Estimates, from a fitted model

# ML-estimated indentation hardness [GPa]; ML-estimated formation enthalpy [eV/atom]; ML-estimated volume per atom V₀ [Å³]; ML-estimated bulk modulus [gigapascals]; ML-estimated room-temperature thermal conductivity [W m⁻¹ K⁻¹]
Fe2Ge4Mo = 6.7 -0.14 14.16 160 3.3
TaTiZr = 2.9 -0.04 19.69 110 15
AsRhS [P213, #198] = 13 -0.73 16.06 160 14
YPt1.91Al0.09 = 7.0 -1.05 18.23 170 9
Cu2Ge [I4/mcm, #140] = 4.6 -0.03 13.31 120 57
Hf0.97Y0.03O1.971 = 10 -3.91 11.44 200 6.2
AlC2N [P63/mmc] = 29 -0.36 10.22 110 54
MgB4O7 [Fd-3m] = 17 -2.85 7.70 220 22